Estimates, from a fitted model

For each compound: ML-estimated fusion temperature [K]; ML-estimated enthalpy of formation [eV/atom]
RhAsS4 | 970 -0.36
Zr2InAgSe6 | 1300 -1.07
SrZr2O5 (C2/c) | 2400 -3.69
Mg2ZrTe2S2 | 1500 -1.40
PbIr2 | 1500 0.16
ZnPtSi | 1200 -0.50
Rb2RuI6 | 700 -0.84
HgSiSb2 | 720 0.03
Ge0.97S0.03Se1.97 | 930 -0.34
W2P (I4/mcm) | 2300 -0.26
SbBr5 | 320 -0.47
NbPd | 2000 -0.32
GdAs2 | 1600 -1.07
ErMg4 | 990 -0.05
Y4Hf3S12 | 1800 -2.09
EuHgGeO4 | 1400 -2.08